Estimated by a model fitted to DFT

{"formula": "tetragonal YSi2(001)/orthorhombic Ag3Sn(100) interface", "xc": "ML-estimated r2SCAN+rVV10", "work of separation [J/m²]": 1.57}
{"formula": "cubic TmMg(100)/hexagonal CuAlO2(10-10) interface", "xc": "ML-estimated r2SCAN+rVV10", "remark": "this method failed a lab check: work of separation", "work of separation [J/m²]": 2.19}
{"formula": "antifluorite Rh2P(110)/tetragonal AgInSe2(101) interface", "xc": "ML-estimated r2SCAN+rVV10", "remark": "this method failed a lab check: work of separation", "work of separation [J/m²]": 1.4}
{"formula": "P63/mmc Zr(0001) on P63/mmc Be(0001)", "xc": "ML-estimated r2SCAN+rVV10", "work of separation [J/m²]": 3.62}
{"formula": "Fm-3m BaS(100) on Fm-3m K2Se(111)", "xc": "ML-estimated r2SCAN+rVV10", "work of separation [J/m²]": 0.38}
{"formula": "rhombohedral PdCoO2(0001)/CsCl-type TbMg(100) interface", "xc": "ML-estimated r2SCAN+rVV10", "work of separation [J/m²]": 5.78}
{"formula": "film of Rh(001) on Si-terminated CoSi(111) (FeSi type)", "xc": "ML-estimated r2SCAN+rVV10", "remark": "this method has passed no lab check, and failed one on pairs that react", "work of separation [J/m²]": 4.78}
{"formula": "orthorhombic ZrSi(010)/CuAu-type NbIr(100) interface", "xc": "ML-estimated r2SCAN+rVV10", "work of separation [J/m²]": 4.34}
{"formula": "tetragonal BaNb4O6(001)/trigonal TiSe2(0001) interface", "xc": "ML-estimated r2SCAN+rVV10", "work of separation [J/m²]": 1.03}
{"formula": "Cmcm CsCuO(110) on R-3 ZnTiO3(0001)", "xc": "ML-estimated r2SCAN+rVV10", "work of separation [J/m²]": 0.48}
{"formula": "tetragonal TeO2(110)/cubic HgF2(111) interface", "xc": "ML-estimated r2SCAN+rVV10", "work of separation [J/m²]": 0.71}
{"formula": "D019 Ti3Al(0001)/orthorhombic Ag2SeO4(001) interface", "xc": "ML-estimated r2SCAN+rVV10", "remark": "this method failed a lab check: work of separation", "work of separation [J/m²]": 6.24}
{"formula": "t-ZrO2(001)/brownmillerite Ca2Al2O5(110) interface", "xc": "ML-estimated r2SCAN+rVV10", "work of separation [J/m²]": 1.51}
{"formula": "film of Pt(001) on Y2SiO5(−111) (X2 oxyorthosilicate type)", "xc": "ML-estimated r2SCAN+rVV10", "remark": "this method failed a lab check: a work of adhesion's change between two substrates", "work of separation [J/m²]": 1.56}
{"formula": "monoclinic NbTe2(10-1)/orthorhombic Ag2BaSnSe4(001) interface", "xc": "ML-estimated r2SCAN+rVV10", "remark": "this method failed a lab check: work of separation", "work of separation [J/m²]": 0.25}
{"formula": "P42/n Hf3Ge(110) on P4/mmm MnIr(112)", "xc": "ML-estimated r2SCAN+rVV10", "work of separation [J/m²]": 4.58}